Q: What does ML-r2SCAN+rVV10 with HSE06 band edges give for a cubic Mo (110) contact on tetragonal AlGaAs2 (100) [zincblende (110)], fit 2 (remark: this method failed a lab check)?
A: The electron barrier height is 0.62 eV.

Q: What does ML-r2SCAN+rVV10 with HSE06 band edges give for a hexagonal VP (10-10) contact on cubic GeTe (110) (remark: this method failed a lab check)?
A: The electron barrier height is 0.34 eV.